Estimated by a model fitted to DFT

[surrogate r2SCAN+rVV10] Fm-3m LaS(100) on Pm-3m YPt3(100): ideal work of separation (W_sep) = 3.28 J/m2
[surrogate r2SCAN+rVV10] cubic lutetium monosulfide (100)/orthorhombic SrSn(010): ideal work of separation (W_sep) = 0.61 J/m2
[surrogate r2SCAN+rVV10] tetragonal ditantalum boride (211)/cubic erbium antimonide (100): ideal work of separation (W_sep) = 2.39 J/m2
[surrogate r2SCAN+rVV10] cubic cobalt monosilicide (100)/tetragonal boron phosphate (100) (remark: this method failed a lab check: work of separation): ideal work of separation (W_sep) = 0.47 J/m2
[surrogate r2SCAN+rVV10] trigonal IrGe₄(10-11)/monoclinic zirconium tritelluride (001): ideal work of separation (W_sep) = 0.5 J/m2
[surrogate r2SCAN+rVV10] Al3Sc(111) on Al2O3(01−12) (corundum structure) (remark: this method failed a lab check: a work of adhesion's change between two substrates): separation work = 1.28 J/m2
[surrogate r2SCAN+rVV10] P63/mmc NiSb(0001) on P63/mmc MoSe2(0001) (remark: this method failed a lab check: work of separation): ideal work of separation (W_sep) = 1.35 J/m2
[surrogate r2SCAN+rVV10] titanium nitride (001) in contact with V-terminated trivanadium silicide (111) (A15 structure) (remark: this method has passed no lab check, and failed one on pairs that react): separation work = 2.99 J/m2
[surrogate r2SCAN+rVV10] cubic beryllium telluride (111)B/cubic ceria(111): ideal work of separation (W_sep) = 1.08 J/m2
[surrogate r2SCAN+rVV10] orthorhombic ruthenium diantimonide (110)/monoclinic yttrium orthosilicate (20-1): ideal work of separation (W_sep) = 0.66 J/m2
[surrogate r2SCAN+rVV10] hexagonal carbon(0001)/monoclinic zinc diarsenide (100) (remark: this method failed a lab check: work of separation): ideal work of separation (W_sep) = 0.26 J/m2
[surrogate r2SCAN+rVV10] Pm-3m Ni3Si(110) on P-3m1 SnSe2(0001) (remark: this method failed a lab check: work of separation): ideal work of separation (W_sep) = 2.65 J/m2
[surrogate r2SCAN+rVV10] Cmce KO(110) on Fm-3m HgF2(100): ideal work of separation (W_sep) = 1.25 J/m2
[surrogate r2SCAN+rVV10] orthorhombic Zr₂Se(010)/tetragonal hafnium oxide (101) (remark: this method failed a lab check: work of separation): ideal work of separation (W_sep) = 2.13 J/m2
[surrogate r2SCAN+rVV10] Cmcm VB(111) on P4/mmm Ba2Nb5O9(001): ideal work of separation (W_sep) = 2.06 J/m2
[surrogate r2SCAN+rVV10] cubic iridium(111)/orthorhombic dinickel germanide (101): ideal work of separation (W_sep) = 4.07 J/m2